Within ML-HSE06, Ho3MnCu3Se3S2O3 [No. 2] (remark: 4f levels left out) is found to have an estimated VBM–CBM gap of 2.04 eV. Within ML-HSE06, N2NiGe [No. 216] is found to have an estimated VBM–CBM gap of 0.87 eV. Ba4Ti3CrGaIr2O18 [C2/m] was studied in ML-HSE06, where its estimated VBM–CBM gap equals 0.84 eV. ScFe3SiMo2O11 [No. 36] was studied in ML-HSE06, where its estimated VBM–CBM gap equals 1.80 eV. Mg3TiO5 (magnesium titanium oxide) [No. 67] was studied in ML-HSE06, where its estimated VBM–CBM gap equals 4.69 eV. HfV3O9 (hafnium vanadium oxide) [No. 148] was studied in ML-evGW0, where its estimated VBM–CBM gap equals 2.45 eV. intermetallic TiRuZrGa [No. 216] was studied in ML-HSE06, where its estimated VBM–CBM gap equals 0.00 eV. Within ML-HSE06, MgZn3S4 [I-42m] is found to have an estimated VBM–CBM gap of 3.62 eV. Within ML-HSE06, C6H12N5NaO5 [No. 2] is found to have an estimated VBM–CBM gap of 4.57 eV. Cs2YScCd2Se6 [No. 1] was studied in ML-HSE06, where its estimated VBM–CBM gap equals 2.86 eV. Within ML-HSE06, Ca12La7YAs16 (calcium lanthanum yttrium arsenide) [No. 5] is found to have an estimated VBM–CBM gap of 1.04 eV. CdBi2Te4 (cadmium bismuth telluride) [No. 82] was studied in ML-GW (G₀W₀@r2SCAN), where its estimated VBM–CBM gap equals 1.10 eV. Cs2Ca3Sn2S8 [Pbam] was studied in ML-HSE06, where its estimated VBM–CBM gap equals 2.90 eV. Within ML-HSE06, GST-415 [No. 71] is found to have an estimated VBM–CBM gap of 0.00 eV. BaMgSc2Al2Si2O12 [C2] was studied in ML-HSE06, where its estimated VBM–CBM gap equals 6.17 eV. LaYIn2S6 [P21/c] was studied in ML-G0W0 with spin-orbit coupling, where its estimated VBM–CBM gap equals 3.08 eV.